These calculated values have been blurred a little, so none is exact.

Question: For the oxygen vacancy in wurtzite zinc(II) oxide, what is the metastable (0/+1) donor level below the conduction band in approximate HSE? Answer: about 1.04 eV.
For the half-Heusler YPtSb (100)/cubic PbS (100) heterojunction, approximate r2SCAN+rVV10 with HSE06 band edges gives the conduction-band offset (YPtSb minus PbS) as about 1.27 eV.
Going by approximate HSE, the energy barrier for migration within the (0 0 1) plane for Feᵢ diffusion in bulk 2H-tungsten disulphide (P6₃/mmc, singly positive, unpaired electrons: 3) should be about 0.6 eV.
Result for AlPt/amorphous SiO₂ (remark: a learned potential made the glass), approximate r²SCAN level, work of separation W_sep without relaxation: about 0.46 J m-2.
Approximate r2SCAN (VASP, relaxed) bulk-to-site segregation energy for S-doped a-Ti₀.₅₀Si₀.₅₀/Si contact sample 11 (dopant on Si site 1, layer 2, coordination: 1 Ti + 4 Si): about -1.4 eV.
For the PbI₂/MgAl₂Se₄ vdW heterojunction (remark: this method failed a lab check: barrier for holes), the valence-band offset (MgAl₂Se₄ minus PbI₂) expected from approximate r2SCAN+rVV10 with HSE06 band edges is 1.30 eV.
